Crystal, Symmetry, Method, Remark, Estimated minimum direct band gap [eV]
KZn2SnP3, Ama2, ML-r2SCAN, -, 0.7
CoSbS, Pca21, ML-r2SCAN+rVV10, -, 0.9
Tb6CrBr10, "P-1, triclinic", ML-r2SCAN+rVV10, 4f levels left out, 0.5
Na3HfMg4P3N10, "P2/m, monoclinic", ML-r2SCAN, -, 2.8
IrAsO3, "P63/m, hexagonal", ML-HSE06, -, 3.0
FrYbBr3, "Pm-3m, cubic", ML-HSE06, -, 2.9
BaGa2O4, "P6322, hexagonal", ML-HSE06, -, 4.8
NaAuHfO3, "P-1, triclinic", ML-HSE06, -, 3.4